# ML estimates (not calculations)

ML-r²SCAN+rVV10 run on triclinic C10H9N3 (space group P-1, triclinic) finished: bulk modulus B = 12.5 GPa
ML-HSE06 + spin-orbit coupling run on GaAs–GaAsP (P content 18.75%) heterointerface, strained to In0.25Ga0.75As (001) (remark: this method failed a lab check) finished: conduction band lineup (GaAs0.8125P0.1875 measured from GaAs) = 0.10 eV